ML-r²SCAN+rVV10 with HSE06 band edges predicts that Ir(111) on Sr-ended SrHfO3(101) (orthorhombic perovskite structure) has a φ_Bn of 3.07 eV.
an ML model of a learned potential gives glassy GeSiSe (atomic ratio Ge:Si:Se = 12:20:68) a density (d) of 3.31 g/cc.
ML-r²SCAN+rVV10 predicts that the (13-1) surface of CdGa4S7 [C2] (from the bulk band edges) has an ionization energy of 6.72 eV.
ML-DFT-r2SCAN gives NaTbS2 [Fd-3m] a shear modulus of 35.2 GPa.